Estimates from a network trained on simulations for known or invented materials (not simulated directly):

formula	symmetry	case	method	result
Zr$_2$S$_3$	P$\bar{3}$1c	-	ML-r2SCAN meta-GGA	R at λ = 633 nm 33 %
Sr$_3$GeO	Pm$\bar{3}$m	-	ML-r²SCAN+rVV10	calculated density 4.7 g/cm^3
MnP2O7	P21	-	ML-r²SCAN+U and HSE06	largest longitudinal piezoelectric charge coefficient 2 pC/N
Cr$_2$GeTe$_4$	Fd$\bar{3}$m	-	ML-r2SCAN meta-GGA	optical absorption per unit volume of a small spherical particle in water between 700 and 1350 nm 6.6 μm²/μm³
Cu$_2$IrGe$_2$	C2/m	-	ML-r2SCAN meta-GGA	lightness (L*) 78
YbBiO$_3$	Pnma	at 300 K	ML-r²SCAN+U	phonon thermal conductivity parallel to c 3.0 W m⁻¹ K⁻¹
Cd(0001) bonded to CuAl2-structured Ta$_2$Si(101)	-	-	ML-r²SCAN+rVV10	interfacial separation 2.1 Å
CsPb$_2$Nb$_3$O$_{10}$	P4/mmm	-	ML-r2SCAN meta-GGA	electron effective mass m$_n$* (density of states) 1.1 m_e